Estimated by a model fitted to DFT

ML-estimated r²SCAN+rVV10 predicts that triclinic HfZrO4(001) [baddeleyite (001)] deposited on WO3(001) has a separation work of 1.35 J/m².